Crystal	Method	Remark	Band offset VBM(first layer) − VBM(second layer) [eV]
GaAsSb (Sb fraction 0.875)/GaAsSb (Sb fraction 0.125) interface, pseudomorphic on AlAs0.25Sb0.75(001)	ML-HSE06 + SOC	this method failed a lab check	0.2
AlGaAs (Al fraction 0.6875)/In0.25Ga0.75As0.5Sb0.5 interface, pseudomorphic on InP(001)	ML-HSE06 + SOC	this method failed a lab check	-0.7
InAs/Zn0.125Cd0.5Mg0.375S0.9375Se0.0625 interface, pseudomorphic on In0.25Ga0.75Sb(001)	ML-HSE06 + SOC	this method failed a lab check	1.3
CdMgTe (Cd fraction 0.375)/InSb interface, pseudomorphic on In0.625Al0.375Sb(001)	ML-HSE06 + SOC	this method failed a lab check	-1.2
In0.875Ga0.125As/InP on In0.4375Al0.5625As(001)	ML-HSE06 + SOC	this method failed a lab check	0.6
CdS0.375Se0.5625Te0.0625/Hg0.4375Cd0.5625Se0.75Te0.25 on CdSe(001)	ML-HSE06 + SOC	this method failed a lab check	-0.5
Hg0.4375Zn0.4375Cd0.125Te/Hg0.5Cd0.5Se0.0625Te0.9375 interface, pseudomorphic on CdTe(001)	ML-HSE06 + SOC	this method failed a lab check	0.0
In0.625Ga0.375As0.8125P0.1875/InGaP (In fraction 0.75) interface, pseudomorphic on InP(001)	ML-HSE06 + SOC	this method failed a lab check	0.3